Surrogate-model predictions

We ran ML-estimated HSE06 on substitutional K on the Zr site and Ba substituting for Zr side by side in monoclinic ZrO2 and found that its binding energy (positive if they attract) (Ba_Zr(-2) + K_Zr(-3) → Ba_Zr–K_Zr(-5)) is -0.38 eV.

When one Na atom in place of a host Hf atom and interstitial H side by side in m-HfO2 is calculated with ML-estimated HSE06, the binding energy (positive if they attract) (Na_Hf(-1) + H_i(+1) → Na_Hf–H_i(0)) is 0.87 eV.

When Ta substituting for In paired with one Be atom in place of a host Ga atom at nearest-neighbour distance in In0.5Ga0.5As, with In and Ga in alternate (001) planes (the real alloy is mostly random) is calculated with surrogate HSE06, the pair binding energy at total charge 0 is 0.28 eV.

When B on Si's site next to Fe on Si's site in β-Si3N4 is calculated with surrogate HSE06, the binding energy with pair and constituents neutral is 0.59 eV.

When a complex of one As atom in place of a host Mo atom and the H interstitial at nearest-neighbour separation in 2H-MoS2 in P63/mmc is calculated with estimated HSE06, the binding energy with pair and constituents neutral is 1.87 eV.

We ran estimated HSE06 on K occupying one Sn site and the Cu_i defect on neighbouring sites in α-SnO and found that its neutral complex dissociation energy is 0.97 eV.

We ran ML-HSE06 on B on Ge's site next to interstitial Cr in germanium and found that its charge-conserving binding energy for B_Ge(-1) + Cr_i(+2) → B_Ge–Cr_i(+1) is 0.63 eV.

When Sr on the Cd site beside O in place of one Te atom in zinc-blende CdTe is calculated with estimated HSE06, the neutral binding energy is 0.64 eV.

We ran ML-predicted HSE06 on a single Ti atom replacing Si in the first coordination shell of a single As atom replacing N in sinoite (Si2N2O) and found that its binding energy at E_F = the valence band's top is 1.26 eV.

We ran ML-estimated HSE06 on a nearest-neighbor pair of an extra, interstitial nickel atom and an aluminum atom occupying a gallium site in zinc-blende GaAs and found that its binding energy at E_F = the conduction band's bottom is 0.11 eV.

When the 1NN complex of an interstitial Ni atom with Sn on the Ga sublattice in β-Ga2O3 is calculated with ML-HSE06, the binding energy for Sn_Ga(+1) + Ni_i(0) → Sn_Ga–Ni_i(+1) is 0.08 eV.

When the first-neighbour pair formed by the V_Si defect and the Be_Ge substitutional defect in zinc-blende SiGe (an ordered alloy) is calculated with ML-predicted HSE06, the Fermi-level-dependent binding energy at the conduction band's bottom is -0.53 eV.

We ran surrogate HSE06 on the C_In-O_i pair in cubic In2O3 and found that its binding energy (positive if they attract) (between neutral defects) is 1.48 eV.

We ran ML-estimated HSE06 on an extra Li atom between lattice sites in the first coordination shell of the Al_Y substitutional defect in bixbyite Y2O3 and found that its defect-pair binding energy for Al_Y(0) + Li_i(+1) → Al_Y–Li_i(+1) is 0.53 eV.

When the Ta_Zn-V_O complex in zincite (ZnO) is calculated with surrogate HSE06, the charge-conserving binding energy for Ta_Zn(+2) + v_O(0) → Ta_Zn–v_O(+2) is 0.05 eV.

We ran estimated HSE06 on a nearest-neighbor pair of a N_i interstitial and Hf replacing a Ga atom in wurtzite GaN in P63mc and found that its binding energy for Hf_Ga(+1) + N_i(-1) → Hf_Ga–N_i(0) is 1.47 eV.

When the V_O defect as a nearest neighbour of interstitial Cr in InGaZnO4 in P2/m (an ordered alloy) is calculated with ML-estimated HSE06, the equilibrium binding energy at the valence band's top is -1.43 eV.

When the nearest-neighbour configuration of the Ga_Sn substitutional defect and one Lu atom in place of a host Sn atom in cassiterite (SnO2) is calculated with ML-estimated HSE06, the binding energy for all-neutral constituents is 0.91 eV.

When the complex formed by vanadium in an interstitial position and carbon in an interstitial position in α-quartz germania is calculated with estimated hybrid DFT (HSE06), the Eb (> 0 is attractive) for EF at midgap is 0.42 eV.

When the Lu_Al-O_i complex in wurtzite AlN is calculated with ML-predicted HSE06, the binding energy associated with Lu_Al(0) + O_i(+1) → Lu_Al–O_i(+1) is 0.59 eV.

When an interstitial vanadium atom complexed with substitutional Ga in diamond cubic Si in Fd-3m is calculated with estimated HSE, the E_b (Ga(Si)′ + vanadium(i)^• ⇌ (Ga(Si)-vanadium(i))^×, energy released on pairing) is 0.66 eV.

When substitutional B on the Mg site and one Sb atom in place of a host Mg atom side by side in MgO in Fm-3m is calculated with estimated HSE06, the binding energy (positive if they attract) (between neutral defects) is 2.42 eV.

We ran ML-HSE06 on a complex of a Ga_Al substitution and a H interstitial in rhombohedral LaAlO3 and found that its fixed-charge binding energy (q = +2) is 0 eV.

When F at a site normally held by N and a single Mg atom replacing B on neighbouring sites in h-BN in P63/mmc is calculated with ML-predicted HSE06, the stabilization energy of the pair in F_N(+1) + Mg_B(-1) → F_N–Mg_B(0) is 3.75 eV.